Compound; Symmetry; Case; Theory; Remark; Result
Al6C5; P-3m1, no. 164; vanadium incorporated on the carbon sublattice, optimal growth conditions for forming the defect; ML-r²SCAN with HSE06 band edges; further charges may be stable; E_form (E_F at midgap) 3.34 eV
GaRbS4Zn2; I-42m, no. 121; zinc-on-gallium antisite defect, optimal growth conditions for forming the defect; ML-r²SCAN with HSE06 band edges; further charges may be stable; E_form (E_F at midgap) 0.04 eV
CaCuAs; P63/mmc; Se on As's site, in the growth that favours it most; ML-r²SCAN with HSE06 band edges; further charges may be stable; E_form (E_F at midgap) 1.96 eV
CaLa2S4; Pnma, no. 62; lanthanum vacancy defect, optimal growth conditions for forming the defect; ML-r²SCAN with HSE06 band edges; further charges may be stable; E_form (E_F at midgap) 2.18 eV
PdSe; P42/mbc; interstitial H; an ML model of the study of a defect (r²SCAN, against HSE06's band edges); further charges may be stable; E_f(defect) at E_F = (E_V + E_C)/2 for the most favorable chemical potentials 0.48 eV
ordered MnGeAs1.5P0.5; C2, no. 5; tin incorporated on the manganese sublattice, optimal growth conditions for forming the defect; ML-r²SCAN with HSE06 band edges; further charges may be stable; E_form (E_F at midgap) 1.10 eV
Ga2InTe3; C2/m, no. 12; indium vacancy defect, optimal growth conditions for forming the defect; ML-r²SCAN+rVV10 with HSE06 band edges; further charges may be stable; E_form (E_F at midgap) 1.02 eV
Ga2O3; C2/m; Cl on O's site, in the growth that favours it most; ML-r²SCAN with HSE06 band edges; further charges may be stable; E_form (E_F at midgap) 0.44 eV
O9Rb2Si3U; P6_3/m, no. 176; fluorine incorporated on the oxygen sublattice, optimal growth conditions for forming the defect; ML-r²SCAN with HSE06 band edges; further charges may be stable; E_form (E_F at midgap) 0.85 eV
Ba5O6Sr; C2/m, no. 12; lithium interstitial, optimal growth conditions for forming the defect; ML-r²SCAN with HSE06 band edges; further charges may be stable; E_form (E_F at midgap) -0.40 eV
O5S2Sm2Ti2; I4/mmm, no. 139; hafnium incorporated on the samarium sublattice, optimal growth conditions for forming the defect; ML-r²SCAN with HSE06 band edges; further charges may be stable; E_form (E_F at midgap) -0.18 eV
Rh2Se3; Pnma; Dy on Rh's site, in the growth that favours it most; ML-r²SCAN+rVV10 with HSE06 band edges; further charges may be stable; E_form (E_F at midgap) 1.44 eV
CdK2O4Sn; C2, no. 5; ruthenium incorporated on the potassium sublattice; an ML model of the study of a defect (r²SCAN, against HSE06's band edges, with one trapped carrier's self-interaction removed); further charges may be stable; E_f(defect) at E_F = (E_V + E_C)/2 for the most favorable chemical potentials 1.86 eV
Ca4P8Sr; C2/m, no. 12; carbon incorporated on the phosphorus sublattice, optimal growth conditions for forming the defect; ML-r²SCAN with HSE06 band edges; further charges may be stable; E_form (E_F at midgap) 2.94 eV
CIn2Te; I-42d, no. 122; hafnium incorporated on the tellurium sublattice, optimal growth conditions for forming the defect; ML-r²SCAN with HSE06 band edges; further charges may be stable; E_form (E_F at midgap) 3.72 eV
SrAs2S4; Pnma; Sn on As's site; an ML model of the study of a defect (r²SCAN, against HSE06's band edges); further charges may be stable; E_f(defect) at E_F = (E_V + E_C)/2 for the most favorable chemical potentials 0.62 eV
TiSn9O20; C2/m; interstitial O, in the growth that favours it most; ML-r²SCAN with HSE06 band edges; further charges may be stable; E_form (E_F at midgap) 3.48 eV
Sr2SnS4; Ama2; interstitial H, in the growth that favours it most; ML-r²SCAN+rVV10 with HSE06 band edges; further charges may be stable; E_form (E_F at midgap) 1.24 eV
CrMg4N4Se; I-4, no. 82; vanadium incorporated on the magnesium sublattice; an ML model of the study of a defect (r²SCAN+rVV10, against HSE06's band edges, with one trapped carrier's self-interaction removed); further charges may be stable; E_f(defect) at E_F = (E_V + E_C)/2 for the most favorable chemical potentials 1.02 eV
ordered Sc0.125Ga0.875N; Cm, no. 8; gallium vacancy defect, optimal growth conditions for forming the defect; ML-r²SCAN with HSE06 band edges; further charges may be stable; E_form (E_F at midgap) 7.15 eV
Al2Ca3S6; C2/c, no. 15; calcium self-interstitial, optimal growth conditions for forming the defect; ML-r²SCAN with HSE06 band edges; further charges may be stable; E_form (E_F at midgap) 1.95 eV
CdMg2Te3; Cc, no. 9; magnesium-on-cadmium antisite defect, optimal growth conditions for forming the defect; ML-r²SCAN+rVV10 with HSE06 band edges; further charges may be stable; E_form (E_F at midgap) 0.00 eV
In2TeSe2; I41md; In on Se's site, in the growth that favours it most; ML-r²SCAN with HSE06 band edges; further charges may be stable; E_form (E_F at midgap) 1.73 eV
Al2Mo3O12; Pbcn; C on O's site, in the growth that favours it most; ML-r²SCAN with HSE06 band edges; further charges may be stable; E_form (E_F at midgap) 5.30 eV
Ba2ZnSb2; Ibam; C on Sb's site, in the growth that favours it most; ML-r²SCAN+rVV10 with HSE06 band edges; further charges may be stable; E_form (E_F at midgap) 3.67 eV
MgTe; P6_3/mmc, no. 194; fluorine incorporated on the tellurium sublattice, optimal growth conditions for forming the defect; ML-r²SCAN+rVV10 with HSE06 band edges; further charges may be stable; E_form (E_F at midgap) 0.86 eV
MgF2; Pbcn; Te on F's site, in the growth that favours it most; ML-r²SCAN with HSE06 band edges; further charges may be stable; E_form (E_F at midgap) 4.16 eV
GaP; F-43m, no. 216; carbon incorporated on the phosphorus sublattice, optimal growth conditions for forming the defect; ML-r²SCAN+rVV10 with HSE06 band edges; further charges may be stable; E_form (E_F at midgap) 1.17 eV
ordered Ge0.125Si0.875O2; P3_121, no. 152; fluorine interstitial; an ML model of the study of a defect (r²SCAN, against HSE06's band edges, with one trapped carrier's self-interaction removed); further charges may be stable; E_f(defect) at E_F = (E_V + E_C)/2 for the most favorable chemical potentials 1.24 eV
CaCd4O5; I4/m, no. 87; calcium self-interstitial, optimal growth conditions for forming the defect; ML-r²SCAN with HSE06 band edges; further charges may be stable; E_form (E_F at midgap) 2.04 eV
AgAsGa2Se2; I-4m2, no. 119; gallium-on-silver antisite defect, optimal growth conditions for forming the defect; ML-r²SCAN with HSE06 band edges; further charges may be stable; E_form (E_F at midgap) 0.55 eV
BaO; Fm-3m, no. 225; nitrogen incorporated on the oxygen sublattice, optimal growth conditions for forming the defect; ML-r²SCAN with HSE06 band edges; further charges may be stable; E_form (E_F at midgap) 1.20 eV